| formula | space group | functional | largest magnetic moment from the spin density integrated over an atomic sphere [μ_B] |
|---|---|---|---|
| tetragonal Fe₂Pd₅In | I4/mmm | ML-r2SCAN | 3.4 |
| orthorhombic Ba₂Ca₄La₁₅V₆Ru₃ | Immm | ML-r2SCAN | 1.6 |
| TaFe10Cu8TcP2O32 | P1 | ML-r2SCAN | 3.9 |
| triclinic O₂₄H₁₆HgMn₂N₄S₆Bi₂ | P-1 | ML-r²SCAN+rVV10 | 4.3 |
| orthorhombic Ce₂TiSi₂ | Pna2₁ | ML-r2SCAN | 1.0 |
| cubic Ta₃Cu | Pm-3n | ML-r2SCAN | 0.1 |
| tetragonal Ti₂Rh₂CoIrPd₂ | P-4m2 | ML-r2SCAN | 2.1 |
| orthorhombic Ba₃MnSnN₅ | Cmce | ML-r2SCAN | 1.3 |
| monoclinic Ca₃Ni₂O₆ | C2/c | ML-r²SCAN+U | 1.2 |
| tetragonal Ta₅Co₄Ru | P4/mmm | ML-r2SCAN | 1.6 |
| tetragonal V₃Ir₂Rh | P4/mmm | ML-r2SCAN | 0.7 |
| trigonal Eu₂AlGe₂Ru₃ | P-3 | ML-r2SCAN | 6.7 |
| Mn2Pd7In2 | Imm2 | ML-r2SCAN | 4.2 |
| La4YMn2Zn5 | Fmmm | ML-r2SCAN | 3.9 |
| tetragonal Al₂Zn₁₁FeGePd | I-4m2 | ML-r2SCAN | 2.4 |
| Na4Zr3Ti3Ga4Co2Se2 | P4/mmm | ML-r²SCAN+rVV10 | 0.6 |